None of the values below was calculated or measured; each is a machine-learned estimate of what the named method would yield. Some random noise has been added.

We report the estimated DFT-HSE06 binding energy (positive if they attract) (between neutral defects) for a pair made of a substitutional arsenic atom and a substitutional vanadium atom in α-Ge as 1.2 eV.
Estimated DFT-HSE06 | the S–Zr complex (S_Ge–Zr_Si) in zinc-blende SiGe (F-43m, ordered alloy) | binding energy (positive if they attract) (between neutral defects) | 2.0 eV
Modelling a dopant-vacancy complex of composition Zn2As2V in diamond-cubic Ge (Fd-3m) (remark: all defects neutral) with estimated DFT-HSE06, one finds that the overall binding energy is 5.1 eV.
For Ru on Ge's site next to interstitial Ni in diamond-cubic Ge (Fd-3m), the estimated DFT-HSE06 binding energy for neutral pair from neutral constituents (energy cost of separating the pair) is 1.05 eV.
Estimated DFT-HSE06 puts the pairing energy (> 0 is attractive) for neutral pair from neutral constituents for the Hf$_\text{Si}$–Se$_\text{Si}$ center in Si at 1.6 eV.
According to estimated DFT-HSE06, the association energy (positive = bound) for neutral pair from neutral constituents for the C_Ge-Cu_Ge associate in diamond-cubic germanium (Fd-3m, No. 227) equals 0.1 eV.
Evaluating the binding energy (positive if they attract) (between neutral defects) for the copper–tin complex (Cuᵢ–Sn_Si) in Si-I with estimated DFT-HSE06 gives 0.2 eV.
Turning to interstitial B next to interstitial Zn in zinc-blende SiGe (F-43m, an ordered alloy), the estimated DFT-HSE06 pair binding energy (neutral pair from neutral constituents, energy released on pairing) amounts to 2.02 eV.
The estimated DFT-HSE06 prediction for the incremental interstitial binding energy of the Li_i defect added to a cluster of one Ge substituted next to a vacancy in diamond cubic Si (Fd-3m) (remark: all defects neutral) is 2.0 eV.
Modelling Cr on Ge's site next to Ni on Ge's site in zinc-blende SiGe (F-43m, an ordered alloy) with estimated DFT-HSE06, one finds that the association energy (isolated defects minus complex) for neutral defects is -0.20 eV.
The complex binding energy for neutral defects (positive if bound) for Li on Si's site next to interstitial H in zinc-blende SiGe (F-43m, an ordered alloy), according to estimated DFT-HSE06, is about 2.0 eV.
When diamond cubic elemental silicon containing an extra platinum atom between lattice sites attached to the vacancy-centred In2V cluster is treated with estimated DFT-HSE06, the capture energy (drop in energy on adding one neutral interstitial to the neutral cluster) is about 2.8 eV.
In the estimated DFT-HSE06 description of the Zr_i defect trapped by a monovacancy with four Te substituted in its first shell in Si, the interstitial detachment energy (cost of moving the added interstitial far from the cluster, all species neutral) is 0.6 eV.
Here the total association energy (energy released when the vacancy and all dopants come together, all species neutral) for a vacancy with three Mg and one Zn on neighbouring lattice sites in diamond cubic Si is given by estimated DFT-HSE06 as 6.4 eV.
The E_bind (neutral defects, > 0 is attractive) that estimated DFT-HSE06 assigns to the complex formed by interstitial Sc and Zn on the Si site in zinc-blende SiGe (ordered alloy) is 2.0 eV.
Within estimated DFT-HSE06, the trapping energy (energy released when the neutral cluster binds one more neutral interstitial) for a single SeV defect in Si-I with the Pt_i defect attached comes to 4.4 eV.
In estimated DFT-HSE06, the incremental interstitial binding energy associated with the H_i defect added to a dopant-vacancy complex of composition N4V in diamond cubic Si (Fd-3m) (remark: all defects neutral) is 1.5 eV.
